Estimated by a model fitted to DFT

At the ML-estimated r2SCAN+rVV10 level, P4/mmm TiAlN2(001) [rock salt (100)] on Pm-3m HoMg(100) shows a work of separation of 2.22 J/m2.
At the ML-estimated r2SCAN+rVV10 level, a cubic RuAl (100)/rhombohedral PdCoO2 (01-12) junction shows a work of separation of 3.13 J/m2.
At the ML-estimated r2SCAN+rVV10 level, a 3C-Ag (100)/orthorhombic Cr3C2 (101) junction shows a work of separation of 2.39 J/m2.
According to ML-estimated r2SCAN+rVV10, the interface between V (110) and B-ended MgB2 (0001) (remark: this method has passed no lab check, and failed one on pairs that react) has a work of separation of 6.99 J/m2.
At the ML-estimated r2SCAN+rVV10 level, a cubic GeTe (110)/tetragonal KInTe2 (110) junction shows a work of separation of 0.66 J/m2.
At the ML-estimated r2SCAN+rVV10 level, P4/mbm Ta3B2(100) on Pa-3 MgSe2(110) (remark: this method failed a lab check: work of separation) shows a work of separation of 2.79 J/m2.
At the ML-estimated r2SCAN+rVV10 level, an inverse perovskite Ti3InN (100)/cubic PbS (100) junction (remark: this method failed a lab check: work of separation) shows a work of separation of 2.28 J/m2.
According to ML-estimated r2SCAN+rVV10, a face-centered cubic Al (110)/K2NiF4-type Ba2ZrS4 (001) junction (remark: this method failed a lab check: work of separation) has a work of separation of 0.79 J/m2.
At the ML-estimated r2SCAN+rVV10 level, a tetragonal CoPt (100)/anti-K2NiF4-type Ca4Bi2O (001) junction (remark: this method failed a lab check: work of separation) shows a work of separation of 1.87 J/m2.
According to ML-estimated r2SCAN+rVV10, an orthorhombic BaAg2 (011)/tetragonal ScVO4 (100) junction (remark: this method failed a lab check: work of separation) has a work of separation of 0.97 J/m2.
At the ML-estimated r2SCAN+rVV10 level, a hexagonal NbN (10-10)/orthorhombic KAuO2 (010) junction (remark: this method failed a lab check: work of separation) shows a work of separation of 0.45 J/m2.
At the ML-estimated r2SCAN+rVV10 level, a pyrite CuS2 (100)/rhombohedral Ni3S2 (10-11) junction shows a work of separation of 1.34 J/m2.